{"formula": "monoclinic Co3Ni3Pt8", "sg": "C2/m, #12", "xc": "ML-r2SCAN", "resistivity ρ at 300 K [μΩ·cm]": 9.1}
{"formula": "tetragonal BaZn2Ge2", "sg": "P4/nmm, #129", "xc": "ML-r2SCAN", "resistivity ρ at 300 K [μΩ·cm]": 21.8}
{"formula": "tetragonal LaNiGe3", "sg": "I4mm, #107", "xc": "ML-r2SCAN", "resistivity ρ at 300 K [μΩ·cm]": 21.5}
{"formula": "tetragonal DyZn2Ge2", "sg": "I4/mmm, #139", "xc": "ML-r2SCAN", "resistivity ρ at 300 K [μΩ·cm]": 27.8}
{"formula": "Ti7Ge", "sg": "P-6m2", "xc": "ML-r2SCAN", "resistivity ρ at 300 K [μΩ·cm]": 104}
{"formula": "YPt3", "sg": "P63/mmc", "xc": "ML-PBEsol", "resistivity ρ at 300 K [μΩ·cm]": 26.7}
{"formula": "triclinic Er3Tl5Fe4BPt5", "sg": "P1, #1", "xc": "ML-r2SCAN", "resistivity ρ at 300 K [μΩ·cm]": 75}
{"formula": "monoclinic CaSc4Fe4B5", "sg": "P2/c, #13", "xc": "ML-r2SCAN", "resistivity ρ at 300 K [μΩ·cm]": 88}
{"formula": "NbCuGe", "sg": "I4/mmm", "xc": "ML-r2SCAN", "resistivity ρ at 300 K [μΩ·cm]": 19.2}
{"formula": "orthorhombic Sm7Ti3Mn8C32", "sg": "Cmmm, #65", "xc": "ML-r2SCAN", "resistivity ρ at 300 K [μΩ·cm]": 81}
{"formula": "hexagonal LaAgSn", "sg": "P6_3/mmc, #194", "xc": "ML-r2SCAN", "resistivity ρ at 300 K [μΩ·cm]": 57}
{"formula": "KCaPd2H6", "sg": "Fm-3m", "xc": "ML-PBEsol", "resistivity ρ at 300 K [μΩ·cm]": 5.7}
{"formula": "tetragonal Hf7Nb4N12O", "sg": "P4mm, #99", "xc": "ML-PBEsol", "resistivity ρ at 300 K [μΩ·cm]": 31.6}
{"formula": "Hf12Zr8B11N5", "sg": "Imm2", "xc": "ML-r2SCAN", "resistivity ρ at 300 K [μΩ·cm]": 39.5}
{"formula": "tetragonal Zn7Sn24Au49", "sg": "P4mm, #99", "xc": "ML-PBEsol with spin–orbit coupling", "resistivity ρ at 300 K [μΩ·cm]": 28.0}
{"formula": "triclinic Lu7Co9Si3Ge7", "sg": "P1, #1", "xc": "ML-PBEsol", "resistivity ρ at 300 K [μΩ·cm]": 103}